CuZn$_4$S$_4$Cl [P2$_1$3, no. 198], temperature: 300
functional: ML-r2SCAN
mean lattice thermal conductivity with one isotope of each element at 300 K by the Boltzmann equation in r2SCAN: 3.5 W/(m K)

Cs$_3$AlH$_6$ [R$\bar{3}$, no. 148], at a temperature of 300 K
functional: ML-r2SCAN
isotopically pure lattice thermal conductivity: 1.71 W/(m K)

trigonal MgIrTeO6 [P-31c, trigonal], temp. 300 K
functional: ML-r²SCAN+U
isotopically pure lattice thermal conductivity: 9.8 W/(m K)

SnBi$_2$Nb$_2$O$_9$ [Cmc2$_1$, no. 36], at a temperature of 300 K
functional: ML-r2SCAN
isotopically pure lattice thermal conductivity: 1.20 W/(m K)

bismuth antimonate [P$\bar{1}$, no. 2]
functional: ML-r2SCAN
mean lattice thermal conductivity with one isotope of each element at 300 K by the Boltzmann equation in r2SCAN: 2.63 W/(m K)

CsYSe$_4$ [P4/nbm, no. 125]
functional: ML-r2SCAN
mean lattice thermal conductivity with one isotope of each element at 300 K by the Boltzmann equation in r2SCAN: 1.46 W/(m K)

strontium difluoride [Fm$\bar{3}$m, no. 225]
functional: ML-r2SCAN
mean lattice thermal conductivity with one isotope of each element at 300 K by the Boltzmann equation in r2SCAN: 10.0 W/(m K)

SrSi$_2$P$_2$ [P4$_2$mc, no. 105], at a temperature of 300 K
functional: ML-r2SCAN
isotopically pure lattice thermal conductivity: 2.70 W/(m K)

Li$_2$MgSi [P$\bar{4}$3m, no. 215], at a temperature of 300 K
functional: ML-r2SCAN
isotopically pure lattice thermal conductivity: 3.19 W/(m K)

NaSc2In2Ag3Te8 [C2/m, No. 12]
functional: ML-r²SCAN+rVV10
mean lattice thermal conductivity with one isotope of each element at 300 K by the Boltzmann equation in r2SCAN: 0.58 W/(m K)

Ca5N2Se2 [C2/m], at 300 K
functional: ML-r2SCAN
isotopically pure lattice thermal conductivity: 2.73 W/(m K)

CsSrP [Pnma, no. 62], at a temperature of 300 K
functional: ML-r2SCAN
isotopically pure lattice thermal conductivity: 0.98 W/(m K)

AgBeHgSiO4 [I-4]
functional: ML-r2SCAN
mean lattice thermal conductivity with one isotope of each element at 300 K by the Boltzmann equation in r2SCAN: 2.16 W/(m K)

Ag$_4$HfS$_4$ [I$\bar{4}$2m, no. 121], at a temperature of 300 K
functional: ML-r²SCAN+rVV10
isotopically pure lattice thermal conductivity: 0.45 W/(m K)

K2SnAs2S6 [P-3], at 300 K
functional: ML-r²SCAN+rVV10
isotopically pure lattice thermal conductivity: 1.48 W/(m K)

Fe$_2$CuSnO$_6$ [P1, no. 1], at a temperature of 300 K
functional: ML-r²SCAN+U
isotopically pure lattice thermal conductivity: 8.3 W/(m K)

Ba2MgAl2P4 [C2/m], at 300 K
functional: ML-r²SCAN+rVV10
isotopically pure lattice thermal conductivity: 2.71 W/(m K)

InGaSe$_2$ [P3m1, no. 156]
functional: ML-r2SCAN
mean lattice thermal conductivity with one isotope of each element at 300 K by the Boltzmann equation in r2SCAN: 8.4 W/(m K)

Ag2SiS3 [Cmc21]
functional: ML-r²SCAN+rVV10
mean lattice thermal conductivity with one isotope of each element at 300 K by the Boltzmann equation in r2SCAN: 0.50 W/(m K)

Ag$_2$CdSiTeS$_3$ [Cm, no. 8]
functional: ML-r²SCAN+rVV10
mean lattice thermal conductivity with one isotope of each element at 300 K by the Boltzmann equation in r2SCAN: 0.59 W/(m K)

CaWO4 [I41/amd], at 300 K
functional: ML-r2SCAN
isotopically pure lattice thermal conductivity: 3.00 W/(m K)

TaVCo2Sn2 [Pm]
functional: ML-r2SCAN
mean lattice thermal conductivity with one isotope of each element at 300 K by the Boltzmann equation in r2SCAN: 14.2 W/(m K)

HgCd$_2$Te$_2$S [Imm2, no. 44], at a temperature of 300 K
functional: ML-r²SCAN+rVV10
isotopically pure lattice thermal conductivity: 0.94 W/(m K)

CsPd$_2$(PO$_4$)$_3$ [R$\bar{3}$c, no. 167], at a temperature of 300 K
functional: ML-r2SCAN
isotopically pure lattice thermal conductivity: 3.18 W/(m K)